Machine-learning estimates for real and hypothetical materials

* trigonal KIrAsO6 (P-31c): ML-r2SCAN meta-GGA ΔE_f -1.21 eV/atom
* trigonal NaPrSnSe3 (P3m1): ML-r2SCAN+rVV10 ΔE_f -1.42 eV/atom
* triclinic Ba7AsNb4V4O24 (P1): ML-HSE06 hybrid DFT ΔE_f -2.84 eV/atom
* Mg3NiGa3Ge2 (P-62m): ML-r2SCAN meta-GGA ΔE_f -0.23 eV/atom
* Li2BaZrF8 (I-4): ML-r2SCAN meta-GGA ΔE_f -3.81 eV/atom
* SiAg14GeF24 (Pm): ML-r2SCAN meta-GGA ΔE_f -1.64 eV/atom
* orthorhombic CsGaTi2O6 (Immm): ML-r2SCAN+rVV10 ΔE_f -2.86 eV/atom
* Eu3SnO (Pm-3m): ML-r2SCAN meta-GGA ΔE_f -1.73 eV/atom